Output of a DFT surrogate for known or invented materials:

| formula | space group | theory | transverse speed of sound [km s⁻¹] |
|---|---|---|---|
| orthorhombic VB | Pnma, #62 | ML-r²SCAN | 6.52 |